Surrogate-model predictions for known or invented materials (not first-principles results)

ML-r2SCAN predicts that C30H34O2 in P-1 has an ion-clamped dielectric constant of 2.89.

ML-HSE06 predicts that K3LiP2O7 in P21 has an ion-clamped dielectric constant of 2.24.

ML-r2SCAN predicts that MnIn2Zr2S6 in P-3m1 has an electronic contribution to the dielectric constant from r2SCAN of 9.8.

ML-r2SCAN gives RbNaCrSe2 in P21/m an electronic contribution to the dielectric constant from r2SCAN of 4.71.

ML-HSE06 predicts that Pb4P2O9 in P-3c1 has an ion-clamped dielectric constant of 4.10.

ML-r2SCAN gives ordered Mg1.5Cd1.5In0.5Ga0.5Te4 in P213 an electronic contribution to the dielectric constant from r2SCAN of 7.51.

ML-HSE06 predicts that Li3(GeO3)(OH) in P21/m has an ion-clamped dielectric constant of 2.52.

ML-r2SCANh gives Ag2GeO4 in Fddd an ion-clamped dielectric constant of 6.88.

ML-r2SCAN gives ordered Ba1.2Sr0.8UFeO6 in Fm-3m an ion-clamped dielectric constant of 5.52.

ML-r2SCAN gives Ca3MnSi2O9 in P21/c an ion-clamped dielectric constant of 3.88.

ML-HSE06 gives DyInAg4Te5 in P-4m2 an ion-clamped dielectric constant of 8.3.

ML-HSE06 gives C13H9FN4O4 in P-1 an ion-clamped dielectric constant of 3.00.

ML-HSE06 gives lanarkite (Pb2O(SO4)) an ion-clamped dielectric constant of 3.61.

ML-r2SCAN gives CsScCdS3 in Cmcm an electronic contribution to the dielectric constant from r2SCAN of 4.98.

ML-r2SCAN+U+rVV10 and HSE06 predicts that Mg3Mn17Cu3SbO42 in P2/c has an ion-clamped dielectric constant of 5.35.

ML-r2SCAN gives Cs2Sn2Se3 in P213 an electronic contribution to the dielectric constant from r2SCAN of 5.24.

ML-HSE06 predicts that RbEuBr3 in Immm has an ion-clamped dielectric constant of 2.75.

ML-r2SCAN and r2SCAN+rVV10 gives KCu2Br3 in Cmcm an ion-clamped dielectric constant of 3.69.

ML-HSE06 predicts that K12Gd3FeF24 in Imm2 has an ion-clamped dielectric constant of 1.95.

ML-HSE06 gives Mn2(SO3)(SO4) in Cm an ion-clamped dielectric constant of 2.79.

ML-r2SCAN and r2SCAN+rVV10 predicts that ordered RbTaI4.5Br1.5 in Imm2 has an ion-clamped dielectric constant of 4.86.

ML-r2SCAN predicts that CdHfO3 in Pnma has an electronic contribution to the dielectric constant from r2SCAN of 4.75.

ML-r2SCAN gives Zn6SiSn3Ge2P12 in I-4 an electronic contribution to the dielectric constant from r2SCAN of 10.3.

ML-r2SCAN gives AcCoN3 in C2/m an electronic contribution to the dielectric constant from r2SCAN of 9.0.

ML-HSE06 gives Ba2CuSi2O7 in P-3 an ion-clamped dielectric constant of 2.98.

ML-HSEsol predicts that Al4SnS4 in Pa-3 has an ion-clamped dielectric constant of 6.01.

ML-PBE0 gives HfThAg2P2O11 in P-4 an ion-clamped dielectric constant of 4.15.

ML-r2SCAN+U and HSE06 gives Gd2ZrTiMn2O9 in Imma an ion-clamped dielectric constant of 4.62.

ML-r2SCAN predicts that HgBe5Cl12 in I222 has an electronic contribution to the dielectric constant from r2SCAN of 2.62.

ML-HSE06 gives Hf3SnO8 in Immm an ion-clamped dielectric constant of 4.04.

ML-r2SCAN gives Tl6TeS2 in P31m an electronic contribution to the dielectric constant from r2SCAN of 12.6.

ML-r2SCAN and HSE06 gives CaTiB3TeO9 in P-4m2 an ion-clamped dielectric constant of 3.59.